Neural-network predictions for known or invented materials:

At the ML-r2SCAN with HSE06 band edges level, a zirconium antisite on the silicon site in tetragonal Zr3SiO8 in I-42m (optimal growth conditions for forming the defect) (remark: further charges may be stable) shows a formation energy with the Fermi level at midgap of 0.59 eV.

At the ML-r2SCAN level, Mg2O(WO4) in C2/m shows a B0 of 66 GPa.